At the ML-r²SCAN+rVV10 level, a film of Nb(110) on zinc blende-type BN(110) (remark: this method failed a lab check) shows an ideal work of separation (W_sep) of 2.84 J m⁻².
According to ML-r²SCAN+rVV10, a film of CuZn(110) on YF3(111) (remark: this method failed a lab check) has an ideal work of separation (W_sep) of 0.49 J m⁻².
At the ML-r²SCAN+rVV10 level, a film of Li(110) on W2C(111) (remark: this method failed a lab check) shows an ideal work of separation (W_sep) of 2.49 J m⁻².
According to ML-r²SCAN+rVV10, a film of Fe(110) on IrO2(100) (remark: this method failed a lab check) has an ideal work of separation (W_sep) of 4.12 J m⁻².
At the ML-r²SCAN+rVV10 level, Pd(001) on K-ended KMgF3(001) (cubic perovskite structure) (remark: this method failed a lab check) shows an ideal work of separation (W_sep) of 0.43 J m⁻².
At the ML-r²SCAN+rVV10 level, a film of Cu3Au(111) on CaWO4(001) (remark: this method failed a lab check) shows an ideal work of separation (W_sep) of 0.49 J m⁻².
At the ML-r²SCAN+rVV10 level, a film of Pd(001) on MgWO4(010) (remark: this method failed a lab check) shows an ideal work of separation (W_sep) of 0.85 J m⁻².
At the ML-r²SCAN+rVV10 level, Pb(001) on TiN(110) (rock salt structure) (remark: this method failed a lab check) shows an ideal work of separation (W_sep) of 1.54 J m⁻².